Neural-network predictions for materials that may not exist.

| Crystal | Symmetry | System | Functional | Remark | Result |
|---|---|---|---|---|---|
| a-Sr<sub>0.4</sub>Te<sub>0.36</sub>Sc<sub>0.24</sub>O<sub>1.48</sub> | - | - | ML-HSE06 | a learned potential made the glass | predicted electronic band gap taking tail states into account 4.05 eV |
| BiCuCl<sub>2</sub>F<sub>2</sub> | C2/c | - | ML-r²SCAN | - | predicted band gap 1.84 eV |
| ω-titanium | - | dilute-limit Cu incorporation | ML-r²SCAN | - | solution energy referenced to the solute's elemental chemical potential 0.43 eV |
| Ru<sub>3</sub>Fe/amorphous Al<sub>2</sub>O<sub>3</sub> gate stack | - | - | ML-r²SCAN | a learned potential made the glass; this method failed a lab check | effective work function 4.55 eV |
| Cs2InPu3O12 | C2 | - | ML-HSE06 | - | predicted band gap 2.37 eV |
| Ca<sub>2</sub>Al<sub>4</sub>Ga<sub>5</sub>P<sub>9</sub> | P-3 | - | ML-r²SCAN | - | effective mass of electrons 0.54 m0 |
| PdAs<sub>2</sub>S<sub>4</sub> | P3 | at a temperature of 300 K | ML-r²SCAN+rVV10 | - | isotopically pure κ<sub>ph</sub> 2.53 W/m·K |
| CaSnO<sub>3</sub> (calcium tin oxide) | Pbcn | oxygen vacancy diffusion, ion charge: -2, path: the easiest | ML-HSE06 on a learned potential's paths | - | migration barrier E<sub>m</sub> 0.72 eV |
| LaOBr(001)/PdAs<sub>2</sub>(100) interface | - | - | ML-r²SCAN+rVV10 | this method failed a lab check | work of separation per unit area 0.32 J/m^2 |
| MnYMoF<sub>6</sub> | P-31c | - | ML-r²SCAN+U | without LO-TO splitting | highest phonon wavenumber at q = 0 (without LO–TO splitting) 503 cm-1 |
| warwickite-type MgGaO(BO<sub>3</sub>) | - | - | ML-r²SCAN and r²SCAN+rVV10 | - | high-frequency dielectric constant ε<sub>∞</sub> 3.15 |
| NbZn3 on AlP(001) | - | - | ML-r²SCAN | - | areal energy density of the interface 1.06 J/m^2 |